Surrogate-model predictions

HfO2 (hafnium oxide) (P2_1/c), diffusion of interstitial Ru, monoclinic, charge state +2 / ML-estimated r²SCAN / migration barrier 3.5 eV
cubic Y2O3 (Ia-3), P on Y's site next to Sc on Y's site / surrogate HSE (remark: shallow levels aren't counted) / transition level ε(0/2-) measured from the VBM 4.68 eV
tetragonal germanium dioxide, pair made of the Cu interstitial and a F substitutional on O / ML-estimated HSE / association energy (positive if bound) for (F(O)–Cu(i))[0] from F(O)[+] + Cu(i)[0] + e⁻ 0.55 eV
monoclinic zirconia, pair made of an In substitutional on Zr and an Al substitutional on Zr / ML-estimated HSE (remark: shallow levels aren't counted) / transition level ε(+/0) measured from the VBM 0.47 eV